Rough figures, taken from calculations and perturbed at random.

Here the metastable transition level below conduction band (+1/0) for a silicon dopant on an aluminum site in theta-aluminum(III) oxide (C2/m) is given by approximate HSE06 as about 0.17 eV.
The metastable transition level below conduction band (+4/+3) obtained with approximate HSE06 for a complex of a carbon dopant on an oxygen site and a titanium dopant on an indium site in c-diindium trioxide is 0.57 eV.
Entry for a vacancy of S next to a vacancy of S in zinc-blende ZnS (F-43m): approximate HSE06 metastable transition level below conduction band (+1/0) = 2.03 eV.
We report the approximate HSE06 metastable transition level below conduction band (+2/+1) for a complex of an arsenic dopant on a germanium site and an oxygen-site vacancy in tetragonal germanium(IV) oxide as about 2.09 eV.
Entry for a complex of a sulfur dopant on an oxygen site and hydrogen at an interstitial site in alpha-quartz silicon(IV) oxide (P3$_2$21): approximate HSE06 metastable transition level below conduction band (+1/0) = 1.6 eV.
Within the approximate HSE06 approximation, the metastable transition level below conduction band (+1/0) for a complex of a boron dopant on a beryllium site and a boron dopant on a beryllium site in wurtzite beryllium monoxide takes the value about 5.01 eV.
